monoclinic Na3BO3 (space group #14), plutonium replacing sodium
functional: ML-hybrid DFT (HSE06)
remark: further charges may be stable
(0/-) acceptor level above the valence band: 5.05 eV